formula, symmetry, case, theory, remark, transition level above valence band (0/-1) [eV]
tetragonal SiS₂, "I-42d, no. 122", N_S defect, ML-r²SCAN with HSE06 band edges, further charges may be stable, 1.11
monoclinic Mg₂TaN₃, "C2/m, no. 12", V_Mg defect, ML-HSE06, further charges may be stable, 0.10
monoclinic Zn₂Se₃O₈, "C2/c, no. 15", V_O defect, ML-r²SCAN with HSE06 band edges, further charges may be stable, 3.74
monoclinic MgP₃Te, "P2₁, no. 4", V_Mg defect, ML-DD-RSH-CAM, further charges may be stable, 0.48
monoclinic Zn₃SeS₂, "Cc, no. 9", Se_Zn defect, ML-HSE06, further charges may be stable, 2.11
orthorhombic CaTa₂O₆, "Pbcn, no. 60", Zn_Ca defect, ML-DD-RSH-CAM, further charges may be stable, 6.25
cubic Mg₆TiO₈, "Fm-3m, no. 225", Sc_Ti defect, ML-HSE06, further charges may be stable, 0.76
monoclinic TaSbC₉N₂₄O₂₂, "P2₁/c, no. 14", V_N defect, ML-HSE06, further charges may be stable, 2.58
hexagonal Ca₃Ge₄, "P6₃/m, no. 176", Al_Ge defect, ML-r²SCAN with HSE06 band edges, further charges may be stable, 0.34
monoclinic KAsO₃, "C2/m, no. 12", O_As defect, ML-r²SCAN+rVV10 with HSE06 band edges, further charges may be stable, 2.69
orthorhombic Li₂Mg₂(SO₄)₃, "Pbcn, no. 60", V_Li defect, ML-r²SCAN with HSE06 band edges, further charges may be stable, 1.82
tetragonal SrCuTeF, "P4/nmm, no. 129", Sb_Sr defect, ML-r²SCAN with HSE06 band edges, further charges may be stable, 1.09
triclinic NiP₁₀, "P-1, no. 2", O_P defect, ML-r²SCAN+rVV10 with HSE06 band edges, further charges may be stable, 1.07
double perovskite Ba₂InNbO₆, -, Br_O defect, ML-HSE06, further charges may be stable, 4.49
cubic La₃Au₃Bi₄, "I-43d, no. 220", Ga_La defect, ML-HSE06, further charges may be stable, 0.45
LaY6LuO12, I41/amd, Y on Lu's site, ML-DD-RSH-CAM, further charges may be stable, 6.41
monoclinic Sr₃Ca₂Si₂N₆, "C2/c, no. 15", Sr_Ca defect, ML-DD-RSH-CAM, further charges may be stable, 3.37
hexagonal ordered W₀.₅Mo₀.₅TeSe, "P-6m2, no. 187", Nb_W defect, ML-HSE06, further charges may be stable, 0.07
orthorhombic AcF₃, "Pbam, no. 55", Acᵢ defect, ML-r²SCAN+rVV10 with HSE06 band edges, further charges may be stable, 8.45
orthorhombic Ag₃TaF₈, "C222, no. 21", V_F defect, ML-r²SCAN with HSE06 band edges, further charges may be stable, 2.45
hexagonal NaZnAl₂N₃, "P6₃/mmc, no. 194", Mg_Al defect, ML-r²SCAN with HSE06 band edges, further charges may be stable, 0.53
Zn2GeSiP4, I-4, Al on P's site, ML-r²SCAN with HSE06 band edges, further charges may be stable, 0.93
tetragonal Al₇Ga₂BSb₁₀, "I4, no. 79", Sc_B defect, ML-HSE06, further charges may be stable, 1.08
monoclinic BaPbSiS₄, "P2₁/m, no. 11", N_S defect, ML-r²SCAN+rVV10 with HSE06 band edges, further charges may be stable, 0.87